ML estimates for known or invented materials (not calculations).

Q: What does ML-r2SCAN+rVV10 with HSE06 band edges give for PbI2 (0001) [4H polytype] on top of BiGaO3 (001)?
A: The VBM of the film relative to the substrate is 0.49 eV.

Q: What does ML-r2SCAN+rVV10 give for RbK3(SeO3)2 (P-3, no. 147)?
A: The enthalpy of formation is -1.63 eV per atom.